Estimated by a model fitted to DFT

Formula; Case; Method; Charge-conserving binding energy for v_O(-1) + Na_i(+1) → v_O–Na_i(0) [eV]
monoclinic ZrO2; extra Na atom between lattice sites with the V_O defect as its nearest neighbour; surrogate HSE06; 0.98